1. Pb3P6O6N8 (P-3): ML-r2SCAN shifted to the HSE06 gap + SOC Abbe number 26.0